Properties predicted by machine learning for real and hypothetical materials:

With an ML model of a dielectric-dependent hybrid with spin–orbit coupling, we obtain for KTa0.5Sb0.5O3/SrHfO3 on LaScO3(001) (remark: this method failed a lab check) a band offset CBM(SrHfO$_3$) − CBM(KTa$_{0.5}$Sb$_{0.5}$O$_3$) of 1.79 eV.